{"formula": "Ba3Co2Hf6N3P2", "sg": "P1", "xc": "ML-r2SCAN", "N(E_F) [per eV per atom]": 0.34}
{"formula": "V2B3Si", "sg": "P63/mmc", "xc": "ML-r2SCAN", "N(E_F) [per eV per atom]": 0.41}
{"formula": "Ba2Ge4Mg3Zn", "sg": "P-4m2", "xc": "ML-r2SCAN", "N(E_F) [per eV per atom]": 0.23}
{"formula": "BiNaSn", "sg": "P4/nmm", "xc": "ML-r2SCAN+rVV10", "N(E_F) [per eV per atom]": 0.17}
{"formula": "Co2InSc6", "sg": "Immm", "xc": "ML-r2SCAN", "N(E_F) [per eV per atom]": 0.8}
{"formula": "PRh2As3", "sg": "C2/m", "xc": "ML-optB86b-vdW", "N(E_F) [per eV per atom]": 0.22}
{"formula": "CoNi2", "sg": "P4/mmm", "xc": "ML-r2SCAN", "N(E_F) [per eV per atom]": 0.9}
{"formula": "AcNiRe", "sg": "Imma", "xc": "ML-r2SCAN", "N(E_F) [per eV per atom]": 0.8}